Within ML-r²SCAN+rVV10, glassy Sb0.45Te0.09Se0.46 (remark: a learned potential made the glass) is found to have a density of 5.41 g/cm³.

La2Pt5S2 (space group R-3m) was studied in ML-r2SCAN, where its shear modulus equals 42.4 GPa.

Pm-3m KMgF3(100) on Pnma Ca2Ge(011) was studied in ML-r²SCAN+rVV10 with HSE06 band edges, where its valence offset (film less substrate) equals -7.25 eV.

Within ML-r²SCAN+D3, glassy Ge0.19Si0.05Te0.76 (remark: a learned potential made the glass) is found to have a predicted gap without tail states of 0.96 eV.

glassy Si0.45Al0.41Mg0.14O1.655 was studied in ML-r²SCAN with HSE06's shift (remark: a learned potential made the glass; this method failed a lab check), where its predicted Tauc gap equals 6.10 eV.

Within ML-r²SCAN+rVV10, Ni2Pt5Se4S4 (space group P4/mmm) is found to have a formation energy of -0.41 eV/atom.

An As interstitial (As(i)) in K2Be3SiAs4 (space group C222) was studied in ML-HSE06 (remark: further charges may be stable), where its transition level above valence band (0/-1) equals 0.66 eV.

Within ML-r²SCAN with HSE06 band edges, a substitutional Li impurity at the Mg site (Li(Mg)) in antifluorite Mg2C (at the chemical potential limit most favorable to the defect) (remark: further charges may be stable) is found to have a formation energy with Fermi level in mid gap of 0.59 eV.

Within an ML model of a dielectric-dependent hybrid + SOC, KTa0.5Nb0.5O3/La0.5Y0.5Al0.25Lu0.75O3 on SrZrO3(001) (remark: this method failed a lab check) is found to have a hole barrier from the first layer into the second of -0.05 eV.

Within ML-HSE06 on a learned potential's paths, N vacancy diffusion in C30H26N12S2 (space group P-1) (ion charge: 1, path: the easiest) is found to have a migration barrier of 1.04 eV.

the AgMg(110)–anatase-structured TiO2(101) interface was studied in ML-r²SCAN+rVV10 with HSE06 band edges, where its electron barrier equals 0.09 eV.

Within ML-r²SCAN with HSE06 band edges, a substitutional La impurity at the Sr site (La(Sr)) in Sr2ZnO3 (space group Pnma) (at the chemical potential limit most favorable to the defect) (remark: further charges may be stable) is found to have a formation energy with Fermi level in mid gap of -0.51 eV.

A dilute Fe solute in Cr (space group Im-3m) was studied in ML-r2SCAN, where its heat of solution from its element equals 0.59 eV.

Within ML-r²SCAN and r²SCAN+rVV10, RbNbSe2 (space group Pnma) is found to have a static dielectric constant of 12.7.

the AlSb/In0.9375Ga0.0625As0.875Sb0.125 interface on InP(001) was studied in ML-HSE06 + SOC (remark: this method failed a lab check), where its hole barrier from the first layer into the second equals 0.15 eV.

Within ML-r²SCANh, Mg8Hg3ZnS12 (space group P1) is found to have a predicted band gap of 3.04 eV.